Machine-learning estimates, not calculations

Compound	Symmetry	System	Functional	Migration barrier [eV]
3C-carborundum	F-43m	diffusion of C-site Ru via C vacancies, doubly negative	ML-estimated r2SCAN	4.76